| compound | space group | system | method | remark | result |
|---|---|---|---|---|---|
| a-Hf31.4Ba7.7B3.9O18.2N38.7 | - | - | ML-r2SCAN with HSE06's shift | a learned potential made the glass; this method failed a lab check | estimated Tauc gap 2.95 eV |
| schafarzikite-type zinc antimonite | - | Al dopant on a Zn site (Al_Zn) | ML-HSE06 | further charges may be stable | transition level above valence band (+1/0) 3.51 eV |
| LaSc5N6 | C2/m | (10-1) surface, from the bulk band edges | ML-HSE06 | - | ionization potential 3.60 eV |
| maxwellite (AsFFeNaO4) | - | - | ML-HSE06 | - | electronic permittivity 3.27 |
| Pd (100)/single-layer MoSi2N4 | - | - | ML-r2SCAN+rVV10 with HSE06 band edges | this method failed a lab check | electron barrier 0.50 eV |
| monoclinic C6H5Ag2ClO5S | P2_1/c | S interstitial migration, ion charge: 2, path: the easiest | ML-HSE06 on a learned potential's paths | - | migration barrier 0.61 eV |
| tetragonal NaPrTe2 | I4_1/amd | - | ML-r2SCAN | without LO-TO splitting | highest zone-center phonon 153 cm-1 |
| K2MgZnGa2Si6S6 | C2/m | - | ML-r2SCAN+rVV10 | - | bulk modulus 51.6 GPa |
| orthorhombic Ag2BiInS4 | Pmn2_1 | (010) surface plane, from the bulk band edges | ML-HSE06 | - | ionization potential 6.12 eV |
| Cr (110) deposited on Ca-terminated CaZrO3 (010) | - | - | ML-r2SCAN+rVV10 with HSE06 band edges | - | electron barrier 1.34 eV |
| monoclinic CuIr2O32Sn6Zn15 | C2/c | - | ML-r2SCANh | - | formation energy -1.59 eV/atom |
| a-Al-Ti-O (cation ratio Al:Ti = 80:20) | - | - | ML-r2SCAN+rVV10 | a learned potential made the glass | formation energy -3.25 eV/atom |
| tetragonal Bi2ClO4Tb | P4/mmm | N dopant on an O site (N_O) | ML-r2SCAN with HSE06 band edges | further charges may be stable; 4f levels left out | transition level above valence band (0/-1) 1.35 eV |
| non-crystalline HfPAlZnOx (Hf:P:Al:Zn = 37:26:23:14) | - | - | ML-r2SCAN with HSE06's shift | a learned potential made the glass; this method failed a lab check | estimated Tauc gap 5.85 eV |
| Ti7GeSe4S12 | P-4 | - | ML-r2SCAN | - | mean linear thermal expansion at 300 K 12.9 ppm/K |
| hexagonal CSnZr2 | P6_3/mmc | - | ML-PBEsol | - | bulk modulus 140 GPa |
| largely disordered NbAl gate on amorphous HfO2 | - | - | ML-r2SCAN | a learned potential made the glass; this method failed a lab check | effective work function 3.73 eV |
| monoclinic Ca2CoSiZn6 | C2 | - | ML-r2SCAN | - | plasma frequency 2.82 eV |
| Li2TaNbO6 | R3 | W on Ta's site, in the growth that favours it most | ML-r2SCAN with HSE06 band edges | further charges may be stable | formation energy with Fermi level in mid gap -0.93 eV |
| orthorhombic NbNiRb2S4 | Fddd | - | ML-r2SCAN+rVV10 | - | formation energy -1.22 eV/atom |
| BaCu | P63/mmc | - | ML-r2SCAN | - | resistivity at 300 K 32.7 μΩ cm |
| hexagonal BiCV2 | P6_3/mmc | (10-11) surface plane | ML-r2SCAN | - | work function 4.06 eV |
| platinum (Pt) | - | isolated Sc solute atom | ML-r2SCAN | - | heat of solution from its element -4.37 eV |
| trigonal AgHfSe6Ti2 | P-31m | (0001) surface plane | ML-r2SCAN | - | surface energy 0.22 J/m2 |
| triclinic AgCa2InTe4 | P1 | - | ML-r2SCAN+rVV10 | - | shear modulus 9.3 GPa |
| monoclinic Hf5S8 | C2/m | - | ML-r2SCAN | - | shear modulus 46.7 GPa |
| TaC (100)/single-layer SnO | - | - | ML-r2SCAN+rVV10 with HSE06 band edges | this method failed a lab check | electron barrier 1.30 eV |
| hexagonal Ba4CaMoO12OsSc | P6_3mc | - | ML-r2SCAN+U+rVV10 | - | estimated band gap 1.07 eV |
| rhombohedral NZn2 | R-3m | (0001) surface plane | ML-r2SCAN | - | work function 4.67 eV |
| tetragonal Ag2Ga2Sr | I4/mmm | - | ML-r2SCAN | - | estimated band gap 0.00 eV |
| tetragonal Ac2AlHfNO5 | I4mm | - | ML-HSE06 | - | estimated band gap 3.62 eV |
| monoclinic Al3N5NaP | C2/m | calculated at 300 K | ML-r2SCAN | - | isotopically pure lattice thermal conductivity 27.9 W/(m K) |